# Surrogate-model predictions (not simulated directly)

With ML-r2SCAN meta-GGA, we obtain for the Pd-Au-Bi compound PdAuBi₃ [#189] a bulk modulus K of 78 GPa.